Read every value below as a machine-learned estimate of what the stated method would give, not as a calculation or measurement. Some random noise has been added.

The entry for B on Si's site next to interstitial Sc in zinc-blende SiGe (F-43m, an ordered alloy) records the ML-HSE06 complex binding energy for neutral defects (positive if bound) as 1.7 eV.
Here the sequential binding energy (energy with which the preformed neutral cluster holds one further neutral interstitial) for the zinc interstitial attached to a monovacancy with three Al substituted in its first shell in Si-I is given by ML-HSE06 as about 2.4 eV.
For an extra ruthenium atom between lattice sites added to the N3V cluster in Ge (remark: all defects neutral), the interstitial trapping energy expected from ML-HSE06 is 1.4 eV.
With exchange and correlation described by ML-HSE06, the binding energy of the complex (energy cost of separating the pair) for neutral defects for a defect pair of Si-site Mg and Ge-site Sn in zincblende SiGe (F-43m, compositionally ordered alloy) is 0.15 eV.
For an interstitial zinc atom at the silicon(001) face beneath a layer of a-In₀.₉P₀.₁O₁.₆ (remark: an idealized interface; a learned potential made the glass), the bulk-to-interface transfer energy (dopant energy at the best interface site minus that in the semiconductor) at the ML-r²SCAN level of theory is -1.94 eV.
For the vacancy-dopant cluster SeZnV in diamond-cubic Ge (Fd-3m) (remark: all defects neutral), the ML-HSE06 total vacancy-dopant binding energy is 3.5 eV.
For carbon at an interstitial site placed at the HfMo₂-on-silicon(110) interface (remark: an idealized interface), we find the ML-r²SCAN interfacial dopant segregation energy to be -2.57 eV.
Modelling an oxygen vacancy neighboring a niobium-for-magnesium substitution in MgO (magnesium oxide) (Fm3̄m) with ML-HSE06, one finds that the binding energy E_b (neutral pair from neutral constituents, positive if bound) is 2.3 eV.
The short answer is that the ML-HSE06 binding energy (positive if they attract) (between neutral defects) for a pair made of a bismuth-on-oxygen substitution and an arsenic-on-oxygen substitution (BiO–AsO) in quartz-type GeO2 is 0.6 eV.
ML-r²SCAN puts the bulk-to-interface transfer energy (dopant energy at the best interface site minus that in the semiconductor) for an interstitial cobalt atom at the germanium(001) face beneath a layer of PdIn (CsCl type) (remark: an idealized interface) at -1.24 eV.
Here the interfacial work of separation for an overlayer of gold(001) on β-YF3-type yttrium fluoride (111) with fluorine at an areal density of 9.2 nm^-2 at the buried interface (remark: not checked against measurements) is given by ML-r²SCAN as 0.6 J/m2.
ML-r²SCAN puts the dopant segregation energy (best interface site relative to the semiconductor interior, negative if the interface is preferred) for a single ruthenium interstitial in the interfacial region of BaGe₆/silicon(110) (remark: an idealized interface) at -0.9 eV.
Turning to a Li_Ge-H_Ge pair in zinc blende Si₀.₅Ge₀.₅ (chemically ordered alloy), the ML-HSE06 pairing energy for neutral defects (positive = bound) amounts to about 1.97 eV.
